Estimated by a model fitted to DFT

{"formula": "Pm-3m SrHg(110) on R-3m NaInSe2(01-12)", "xc": "estimated r2SCAN+rVV10", "remark": "this method failed a lab check: work of separation", "W_sep [J/m²]": 1.1}
{"formula": "CrB(111) grown on SrZn2P2(10-11)", "xc": "estimated r2SCAN+rVV10", "remark": "this method failed a lab check: work of separation", "W_sep [J/m²]": 1.7}
{"formula": "R-3m LaSb5O12(10-14) on P-3m1 La2O3(0001)", "xc": "estimated r2SCAN+rVV10", "W_sep [J/m²]": 1.1}
{"formula": "CaCd2As2(0001) grown on hexagonal ZnS(0001)A [4H polytype]", "xc": "estimated r2SCAN+rVV10", "W_sep [J/m²]": 0.3}
{"formula": "YMg(111) grown on Co2FeAl(111)", "xc": "estimated r2SCAN+rVV10", "W_sep [J/m²]": 3.3}
{"formula": "Ti2AlC(0001) grown on Th2N2Te(103)", "xc": "estimated r2SCAN+rVV10", "remark": "this method failed a lab check: work of separation", "W_sep [J/m²]": 2.4}
{"formula": "P-3m1 Ta2C(01-11) on P-43m Cu3NbS4(110)", "xc": "estimated r2SCAN+rVV10", "remark": "this method failed a lab check: work of separation", "W_sep [J/m²]": 1.8}
{"formula": "PbSb2O6(10-11) grown on KAgO(110)", "xc": "estimated r2SCAN+rVV10", "W_sep [J/m²]": 1.1}
{"formula": "MoN(11-20) grown on Ca3Ti2O7(110)", "xc": "estimated r2SCAN+rVV10", "remark": "this method failed a lab check: work of separation", "W_sep [J/m²]": 1.8}
{"formula": "YGe3(010) grown on Ni3S2(10-11)", "xc": "estimated r2SCAN+rVV10", "W_sep [J/m²]": 2.5}
{"formula": "Al(001) on N-ended Ti3AlN(001) (antiperovskite structure)", "xc": "estimated r2SCAN+rVV10", "remark": "this method has passed no lab check, and failed one on pairs that react", "W_sep [J/m²]": 2.3}
{"formula": "Nb2Se(001) grown on TiRu(110)", "xc": "estimated r2SCAN+rVV10", "W_sep [J/m²]": 2.3}